Crystal, Symmetry, Functional, Heat of formation [eV atom⁻¹]
PdRhTe₄, "P2₁/c, #14", ML-r²SCAN+rVV10, -0.37